# Approximate values from a learned model (not simulated directly)

[ML-r2SCAN meta-GGA] Nb in Au at 650 K: Gibbs energy of GB segregation = -0.19 eV